These calculated values have been blurred a little, so none is exact.

Modelling a substitutional Cd impurity (Al or Ga site) at the Al0.25Ga0.75As/GaAs(001) interface (1.56×10¹⁴ per cm²) with approximate r2SCAN meta-GGA, one finds that the E_rel (Ga site, Al0.25Ga0.75As interior, main interface site = 0) is about 0.0 eV.
Checked the approximate r2SCAN meta-GGA segregation energy normalised per defect for a Σ3(112) grain boundary in Mo with O in hole 3 and got -1.52 eV.
For a Hf–Y defect pair (HfLa–YLa) in hexagonal lanthana (remark: a level of Hf_La(0) may be missing), the approximate HSE06 hybrid DFT binding energy for (Hf_La-Y_La)^{×} from Hf_La^{×} + Y_La^{×} (energy cost of separating the pair) is about 0.14 eV.
According to approximate HSE06 hybrid DFT, the binding energy for neutral pair from neutral constituents (energy cost of separating the pair) for a Ti–vacancy defect pair (TiHf–VHf) in ferroelectric orthorhombic hafnia (remark: the host may rearrange around Ti_Hf–v_Hf(0); Ti_Hf–v_Hf can rearrange into a lower defect; v_Hf(0) can rearrange into a lower defect; the host may rearrange around v_Hf(0); v_Hf can rearrange into a lower defect) equals 0.62 eV.
Approximate r²SCAN with HSE06 band edges predicts the n-type SBH for the In/4H-SiC(0001) contact (remark: this method failed its lab check) to be about 0.95 eV.
Within approximate r²SCAN with HSE06 band edges, the n-type SBH for the LaPt5/GaAs(001) contact (remark: this method failed its lab check) comes to about 0.4 eV.
Result for a N–N defect pair (NO–NO) in rhombohedral LAO, approximate r2SCAN meta-GGA level, binding energy for (N_O-N_O)′′ from N_O′ + N_O′ (energy cost of separating the pair): -0.17 eV.
The binding energy for neutral pair from neutral constituents (energy cost of separating the pair) that approximate HSE06 hybrid DFT assigns to a Hf–H defect pair (Hf_Zr–H_i) in monoclinic zirconium dioxide is -0.3 eV.
With exchange and correlation described by approximate r²SCAN+rVV10 with HSE06 band edges, the n-type SBH for AlInAs2(001) [zincblende (100)] covered by Ba2Nb5O9(001) (remark: this method failed a lab check: a barrier's change between two metals on one substrate) is 0.0 eV.
In approximate HSE06 hybrid DFT, the (-1/-2) defect level below the bottom of the conduction band associated with an Al–B defect pair (AlSi–BSi) in 3C-silicon carbide (F-43m) is 0.99 eV.
